Approximate values from a learned model for known or invented materials:

We ran ML-r²SCAN on Rh₂Ru₅IrGa₄ (space group P3m1, trigonal) and found that its lowest plasmon is 20.4 eV.
When Mg3Fe17Co3PtF3 (space group P4/nmm) is calculated with ML-r²SCAN, the least unscreened plasma energy over polarisations is 2.38 eV.
When AlTmSe₃ (space group Pnma, orthorhombic) is calculated with ML-HSE06 (remark: 4f levels left out), the predicted least direct gap is 2.43 eV.
We ran ML-r²SCAN on Ba₂In₂Si₂HgTe₅ (space group C2, monoclinic) and found that its electron Frohlich coupling is 1.32.
We ran ML-r²SCAN+rVV10 on TlAlSbAs (space group R3m) (at 300 K) and found that its heat capacity weighted anharmonic linewidth percent of frequency is 1.60.
We ran ML-r²SCAN on RuTaGe (space group Pnma, orthorhombic) and found that its bulk over shear modulus is 2.69.
We ran ML-r²SCAN+rVV10 shifted to the HSE06 gap on SnAcCsBr₆ (space group P312, trigonal) and found that its efficiency of an ideal solar cell 0.5 μm thick by direct absorption is 0.0 %.
When PuKF₅ (space group P1̄, triclinic) is calculated with ML-r²SCAN shifted to the HSE06 gap, the birefringence at 589 nm is 0.062.